{"formula": "NaNi2CoO4(021) slab", "sg": "Cmmm, No. 65", "xc": "an ML model of the study of adsorption in HSE06 (starting from r2SCAN's structures)", "hydrogen adsorption energy calculated with the HSE06 hybrid functional [eV]": -0.52}
{"formula": "TiNi2P2(10-10) slab", "sg": "P-3m1, No. 164", "xc": "ML-DFT-r2SCAN", "energy of hydrogen adsorption with the regularized-restored SCAN (r²SCAN) functional [eV]": -0.43}
{"formula": "Ti4VGa", "sg": "P21/m", "case": "(100) surface", "xc": "ML-DFT-r2SCAN", "energy of nitrogen adsorption with the regularized-restored SCAN (r²SCAN) functional [eV]": -3.37}
{"formula": "Ti2Mn(001) slab", "sg": "I4/mmm, No. 139", "xc": "ML-DFT-r2SCAN", "energy of oxygen adsorption with the regularized-restored SCAN (r²SCAN) functional [eV]": -3.18}
{"formula": "ScCuGe", "sg": "P-62m", "case": "(11-21) surface", "xc": "ML-BEEF-vdW, on RPBE's structures", "E_ads(H) from BEEF-vdW [eV]": -0.76}
{"formula": "Ni6CoSi(110) slab", "sg": "P4/mmm, No. 123", "xc": "ML-RPBE", "E_ads(O) from RPBE [eV]": -0.04}
{"formula": "MgRu5Ga6(001) slab", "sg": "Immm, No. 71", "xc": "ML-RPBE", "*CH3 adsorption energy ΔE from RPBE [eV]": 0.87}
{"formula": "NiGeS(101) slab", "sg": "I4mm, No. 107", "xc": "an ML model of the study of adsorption in HSE06+D4 (starting from r2SCAN's structures)", "adsorption energy ΔE_H calculated with HSE06+D4 [eV]": -0.29}
{"formula": "AgSb7(211) slab", "sg": "Im-3m, No. 229", "xc": "ML-RPBE", "*OH adsorption energy ΔE from RPBE [eV]": 0.39}
{"formula": "Al5Ru6Mn3", "sg": "R3m", "case": "(0001) surface", "xc": "ML-DFT-r2SCAN", "OOH adsorption energy (r2SCAN) [eV]": 2.72}
{"formula": "LaRhIrGa2(010) slab", "sg": "Cmcm, No. 63", "xc": "ML-RPBE", "E_ads(S) from RPBE [eV]": -1.81}
{"formula": "Cr2TeO6(10-11) slab", "sg": "P-31m, No. 162", "xc": "an ML model of the study of adsorption in HSE06+D4 (starting from r2SCAN+rVV10's structures)", "adsorption energy ΔE_S calculated with HSE06+D4 [eV]": -0.10}
{"formula": "CaGeN2", "sg": "Pnma", "case": "(112) surface", "xc": "an ML model of the study of adsorption in HSE06+D4 (starting from r2SCAN's structures)", "adsorption energy ΔE_S calculated with HSE06+D4 [eV]": -1.24}
{"formula": "TaVB6Mo4(010) slab", "sg": "Cc, No. 9", "xc": "ML-RPBE", "E_ads(N) from RPBE [eV]": -1.13}
{"formula": "CaBi2O4(001) slab", "sg": "Pnma, No. 62", "xc": "ML-RPBE", "E_ads(O) from RPBE [eV]": 2.45}
{"formula": "Ti4Cu2In5(001) slab", "sg": "P2/m, No. 10", "xc": "ML-RPBE", "*OH adsorption energy ΔE from RPBE [eV]": -1.00}
{"formula": "LaAu3S3(100) slab", "sg": "P2/c, No. 13", "xc": "an ML model of the study of adsorption in HSE06 (starting from r2SCAN+rVV10's structures)", "CO adsorption energy (HSE06) [eV]": -0.33}
{"formula": "NaRaSc(BO3)2(11-23) slab", "sg": "R-3, No. 148", "xc": "an ML model of the study of adsorption in HSE06+D4 (starting from r2SCAN+rVV10's structures)", "E_ads of CO (HSE06+D4) [eV]": -0.44}
{"formula": "Ni5Ag6(111) slab", "sg": "Cmmm, No. 65", "xc": "ML-DFT-r2SCAN", "NH2 adsorption energy (r2SCAN) [eV]": -0.32}
{"formula": "MnFeRhGa(210) slab", "sg": "F-43m, No. 216", "xc": "ML-RPBE", "E_ads(S) from RPBE [eV]": -1.92}
{"formula": "TmIrGe(101) slab", "sg": "Pnma, No. 62", "xc": "ML-RPBE", "E_ads(C) from RPBE [eV]": 2.42}
{"formula": "BaSrZn3(021) slab", "sg": "Cmcm, No. 63", "xc": "ML-RPBE", "E_ads(O) from RPBE [eV]": -1.71}
{"formula": "In2Y5P3", "sg": "R-3m", "case": "(01-12) surface", "xc": "ML-DFT-r2SCAN", "CO adsorption energy (r2SCAN) [eV]": -1.38}
{"formula": "La2Zr8Cu3Ag3O24(112) slab", "sg": "Immm, No. 71", "xc": "ML-RPBE", "E_ads(Cl) from RPBE [eV]": -0.50}